ML estimates for real and hypothetical materials (not simulated directly):

When Au₃Ni (space group Pm3̄n) is calculated with ML-r2SCAN meta-GGA, the average sound velocity is 1.5 km/s.